Machine-learning estimates for materials that may not exist (not calculations).

According to ML-DFT-HSE06, K2RuO5H2 (P212121, #19) has a predicted minimum direct band gap of 3.11 eV.